Surrogate-model predictions

- monoclinic HfO2 [P2_1/c], interstitial N atom adjacent to an interstitial N atom (N_i–N_i): ML-HSE06 (remark: shallow levels aren't counted) ε(2+/0) − E_v 2.35 eV
- MgO, Sn_i diffusion, neutral charge state: ML-HSE06 migration barrier 0.67 eV
- BeO [P63mc], Hf migration by the interstitial mechanism, wurtzite, charge +2: ML-r2SCAN migration barrier 1.59 eV
- GaN, Ge atom occupying a Ga lattice site adjacent to a Ga self-interstitial (Ge_Ga–Ga_i): estimated HSE06 E_bind for Ge_Ga (q = +1) + Ga_i (q = +1) -> (Ge_Ga-Ga_i) (q = +2) (> 0 is attractive) -0.23 eV
- monoclinic ZrO2 [P2_1/c], interstitial vanadium diffusion, neutral charge state: ML-HSE06 migration barrier 2.61 eV
- α-quartz SiO2, Zn atom occupying a Si lattice site adjacent to a missing Si atom (Zn_Si–V_Si): ML-predicted HSE06 E_bind for Zn_Si (q = 0) + V_Si (q = 0) -> (Zn_Si-V_Si) (q = 0) (> 0 is attractive) 2.68 eV
- zinc-blende GaAs [F-43m], Na on Ga's site next to Y on Ga's site: ML-predicted HSE06 (remark: shallow levels aren't counted) ε(-/2-) − E_v 0.36 eV
- Si, interstitial Cl atom adjacent to an interstitial Li atom (Cl_i–Li_i): ML-HSE06 E_bind for Cl_i (q = +1) + Li_i (q = +1) -> (Cl_i-Li_i) (q = +2) (> 0 is attractive) -0.04 eV
- hexagonal La2O3, Ge atom occupying a La lattice site adjacent to a N atom occupying an O lattice site (Ge_La–N_O): surrogate HSE06 E_bind for neutral pair from neutral constituents (> 0 is attractive) 2.66 eV
- AlN, Fe atom occupying an Al lattice site adjacent to an interstitial Li atom (Fe_Al–Li_i): ML-HSE06 (remark: shallow levels aren't counted) ε(+/0) − E_v 2.45 eV
- alpha-Al2O3, Be atom occupying an Al lattice site adjacent to a C atom occupying an O lattice site (Be_Al–C_O): surrogate HSE06 E_bind for neutral pair from neutral constituents (> 0 is attractive) 2.75 eV
- 4H-SiC, F atom occupying a Si lattice site adjacent to a missing Si atom (F_Si–V_Si): ML-HSE06 (remark: shallow levels aren't counted) ε(+/0) − E_v 1.14 eV
- monoclinic Ga2O3, Be atom occupying a Ga lattice site adjacent to a Nb atom occupying a Ga lattice site (Be_Ga–Nb_Ga): surrogate HSE06 E_bind for Be_Ga (q = 0) + Nb_Ga (q = +2) -> (Be_Ga-Nb_Ga) (q = +2) (> 0 is attractive) 0.24 eV
- InGaZnO4 [P2/m], B on In's site next to Hf on Ga's site, an ordered alloy: ML-estimated HSE06 E_bind for neutral pair from neutral constituents (> 0 is attractive) 0.32 eV
- 2H-MoS2 [P6_3/mmc], Mn atom occupying a Mo lattice site adjacent to an interstitial H atom (Mn_Mo–H_i): ML-estimated HSE06 (remark: shallow levels aren't counted) ε(+/0) − E_v 0.14 eV
- zircon-type HfSiO4 [I4_1/amd], Sc_i diffusion, 3+ charge state: ML-HSE06 migration barrier 0.77 eV